Values estimated by a neural network.

ML-DFT (r2SCAN) gives Ni₃Sb on amorphous zirconia (remark: a learned potential made the glass) a work of separation with slabs frozen at the interface geometry of 0.59 J m-2. ML-DFT (r2SCAN) gives crystalline HfZrN2 on amorphous Al2O3 (remark: a learned potential made the glass) a work of separation with slabs frozen at the interface geometry of 1.18 J m-2. ML-DFT (r2SCAN) gives largely disordered Zr₃Lu on amorphous alumina, with 2 interfacial O atoms per nm² (remark: a learned potential made the glass) a work of separation with slabs frozen at the interface geometry of 3.95 J m-2. ML-DFT (r2SCAN) predicts that crystalline Nb3W on amorphous ZrO2 (remark: a learned potential made the glass) has a work of separation with slabs frozen at the interface geometry of 3.38 J m-2. ML-DFT (r2SCAN) gives crystalline Mo₃NbN₄ on amorphous hafnium oxide, with 7 interfacial O atoms per nm² (remark: a learned potential made the glass) a work of separation with slabs frozen at the interface geometry of 3.71 J m-2. ML-DFT (r2SCAN) predicts that AgTi on amorphous silica (remark: a learned potential made the glass) has a work of separation with slabs frozen at the interface geometry of 0.68 J m-2. ML-DFT (r2SCAN) gives Ta3Re on amorphous HfSiO4 (remark: a learned potential made the glass) a work of separation with slabs frozen at the interface geometry of 2.29 J m-2. ML-DFT (r2SCAN) predicts that crystalline Be₃AuN₄ on amorphous zirconia (remark: a learned potential made the glass) has a work of separation with slabs frozen at the interface geometry of 2.76 J m-2. ML-DFT (r2SCAN) gives crystalline Cr₃Hf on amorphous alumina, with 4.5 interfacial O atoms per nm² (remark: a learned potential made the glass) a work of separation with slabs frozen at the interface geometry of 2.87 J m-2. ML-DFT (r2SCAN) gives crystalline MoZrC₂ on amorphous zirconia, with 7 interfacial O atoms per nm² (remark: a learned potential made the glass) a work of separation with slabs frozen at the interface geometry of 3.12 J m-2. ML-DFT (r2SCAN) gives Ru3Ta on amorphous Al2O3 (remark: a learned potential made the glass) a work of separation with slabs frozen at the interface geometry of 1.98 J m-2. ML-DFT (r2SCAN) gives Co₃Ba on amorphous alumina (remark: a learned potential made the glass) a work of separation with slabs frozen at the interface geometry of 1.59 J m-2. ML-DFT (r2SCAN) predicts that crystalline W₃Lu on amorphous silica (remark: a learned potential made the glass) has a work of separation with slabs frozen at the interface geometry of 2.90 J m-2. ML-DFT (r2SCAN) gives Sn₃Tc on amorphous zirconia (remark: a learned potential made the glass) a work of separation with slabs frozen at the interface geometry of 0.42 J m-2. ML-DFT (r2SCAN) predicts that crystalline HfZrN₂ on amorphous alumina, with 2 interfacial O atoms per nm² (remark: a learned potential made the glass) has a work of separation with slabs frozen at the interface geometry of 3.55 J m-2. ML-DFT (r2SCAN) predicts that largely disordered HfPb on amorphous HfO2 (remark: a learned potential made the glass) has a work of separation with slabs frozen at the interface geometry of 2.13 J m-2. ML-DFT (r2SCAN) predicts that Ag₃Mg on amorphous alumina (remark: a learned potential made the glass) has a work of separation with slabs frozen at the interface geometry of 1.21 J m-2. ML-DFT (r2SCAN) predicts that largely disordered yttrium on amorphous zirconia (remark: a learned potential made the glass) has a work of separation with slabs frozen at the interface geometry of 5.14 J m-2. ML-DFT (r2SCAN) predicts that crystalline Ta₃HfN₄ on amorphous hafnium oxide (remark: a learned potential made the glass) has a work of separation with slabs frozen at the interface geometry of 1.23 J m-2. ML-DFT (r2SCAN) gives Ti3Ru on amorphous ZrO2 with 2 O/nm² between them (remark: a learned potential made the glass) a work of separation with slabs frozen at the interface geometry of 4.31 J m-2. ML-DFT (r2SCAN) gives crystalline NbTiC2 on amorphous HfSiO4 with 7 O/nm² between them (remark: a learned potential made the glass) a work of separation with slabs frozen at the interface geometry of 1.52 J m-2. ML-DFT (r2SCAN) gives crystalline SrTiN₂ on amorphous silica (remark: a learned potential made the glass) a work of separation with slabs frozen at the interface geometry of 1.84 J m-2. ML-DFT (r2SCAN) gives Ta₃Lu on amorphous silica (remark: a learned potential made the glass) a work of separation with slabs frozen at the interface geometry of 2.86 J m-2. ML-DFT (r2SCAN) gives crystalline WSrN₂ on amorphous hafnium silicate (remark: a learned potential made the glass) a work of separation with slabs frozen at the interface geometry of 1.88 J m-2. ML-DFT (r2SCAN) predicts that crystalline NbYC₂ on amorphous alumina (remark: a learned potential made the glass) has a work of separation with slabs frozen at the interface geometry of 2.58 J m-2. ML-DFT (r2SCAN) gives crystalline AlRu on amorphous Al2O3 with 7 O/nm² between them (remark: a learned potential made the glass) a work of separation with slabs frozen at the interface geometry of 2.35 J m-2. ML-DFT (r2SCAN) gives cobalt monoantimonide on amorphous hafnium oxide, with 7 interfacial O atoms per nm² (remark: a learned potential made the glass) a work of separation with slabs frozen at the interface geometry of 1.94 J m-2. ML-DFT (r2SCAN) gives crystalline Hf₃WN₄ on amorphous silica (remark: a learned potential made the glass) a work of separation with slabs frozen at the interface geometry of 0.59 J m-2. ML-DFT (r2SCAN) predicts that crystalline AlV on amorphous zirconia (remark: a learned potential made the glass) has a work of separation with slabs frozen at the interface geometry of 2.78 J m-2. ML-DFT (r2SCAN) predicts that RhW on amorphous hafnium oxide, with 2 interfacial O atoms per nm² (remark: a learned potential made the glass) has a work of separation with slabs frozen at the interface geometry of 2.71 J m-2. ML-DFT (r2SCAN) gives Pt₃Sn on amorphous hafnium silicate (remark: a learned potential made the glass) a work of separation with slabs frozen at the interface geometry of 0.56 J m-2. ML-DFT (r2SCAN) gives crystalline MoTiC₂ on amorphous alumina, with 2 interfacial O atoms per nm² (remark: a learned potential made the glass) a work of separation with slabs frozen at the interface geometry of 2.24 J m-2.